Machine-learning estimates, not calculations

Ir3Si(101) covered by La10Si8O3(10-10); ML-r²SCAN+rVV10; interfacial work of separation: 3.6 J m⁻²
YbIn(110) covered by β-Co(110); ML-r²SCAN+rVV10; interfacial work of separation: 2.4 J m⁻²
Ag2SO4(111) covered by Ti2O(01-11); ML-r²SCAN+rVV10 (remark: this method failed a lab check: work of separation); interfacial work of separation: 2.2 J m⁻²
R-3c Ga2O3(01-12) on R-3m BaTiF6(10-10); ML-r²SCAN+rVV10; interfacial work of separation: 0.7 J m⁻²
YSi(010) covered by Co2FeAl(110); ML-r²SCAN+rVV10; interfacial work of separation: 2.5 J m⁻²
Y2C(10-14) covered by Ir(110); ML-r²SCAN+rVV10; interfacial work of separation: 4.8 J m⁻²
Ca(111) on a PdSi(011) substrate; ML-r²SCAN+rVV10 (remark: this method has passed no lab check, and failed one on pairs that react); interfacial work of separation: 2.5 J m⁻²
Pm-3m ScPt(110) on Pa-3 MgTe2(110); ML-r²SCAN+rVV10 (remark: this method failed a lab check: work of separation); interfacial work of separation: 1.7 J m⁻²
P6/mmm YSi2(10-11) on P6/mmm HfB2(0001); ML-r²SCAN+rVV10; interfacial work of separation: 3.9 J m⁻²
Cu3TaSe4(110) covered by HgCdTe2(100) [zincblende (110)]; ML-r²SCAN+rVV10; interfacial work of separation: 0.5 J m⁻²
P4/mmm FePt(001) on C2/m CoGe(100); ML-r²SCAN+rVV10; interfacial work of separation: 3.6 J m⁻²
BaSrTi2O6(100) [perovskite (110)] covered by KMgH3(110); ML-r²SCAN+rVV10; interfacial work of separation: 2.1 J m⁻²